Rough figures, taken from calculations and perturbed at random.

We report the approximate HSE06 binding energy (positive if they attract) (Fermi level at the valence band's top) for nitrogen at the oxygen position paired with an aluminum vacancy defect in rhombohedral LaAlO3 (remark: N_O–v_Al(+5) may not be converged; the host may rearrange around v_Al(+2); a lower state of v_Al(+2) may be missing) as 6.7 eV.
The predicted metastable transition level above valence band (-2/-3) for carbon at the nitrogen position paired with a gallium vacancy defect in wurtzite GaN (remark: C_N–v_Ga can rearrange into a lower defect), using approximate HSE06, is about 1.8 eV.
The entry for nitrogen at the oxygen position paired with tantalum at the hafnium position in monoclinic HfO2 records the approximate HSE06 binding energy (positive if they attract) (between neutral defects) as about 2.96 eV.
When Si0.75Ge0.25 on (001) Si with Sb substitution for either Ge or Si at the interface (1.69×10¹⁴ per cm²) (remark: the alloy is an ordered stand-in) is treated with approximate r²SCAN, the segregation energy (from the interior of Si) is about 0.02 eV.
The approximate r²SCAN transition level above valence band (+1/-1) for interstitial H in wurtzite BeO (P63mc) is 4.7 eV.
The approximate r2SCAN (VASP, relaxed, cells: 2, spin orbit: False) value of the shift of the electron barrier for the Sb-on-Si defect in atomic layer 2 (site 1, next to 4 Si atoms) of the Si/amorphous Ti0.50Si0.50 junction, sample 1 is 0.04 eV.
Checked the approximate HSE06 partition energy (inside Ge less inside Si) for the Ge/Si(110) heterojunction with Pb on an interfacial Ge or Si site (1.59×10¹⁴ per cm²) and got -0.01 eV.
Checked the approximate r2SCAN+rVV10 with HSE06 band edges valence offset (film less substrate) for Fm-3m SnTe(100) on Pca21 ZrO2(100) and got 3.94 eV.
For oxygen at the nitrogen position paired with an aluminum vacancy defect in w-AlN, approximate PBE0 gives the transition level above valence band (+1/0) as 1.7 eV.
Within approximate HSE06 + SOC, the electron barrier from the first layer into the second for the InxGa1−xAs (x = 0.625)–InxGa1−xAs (x = 0.4375) heterointerface (substrate: InP(001)) comes to about 0.15 eV.
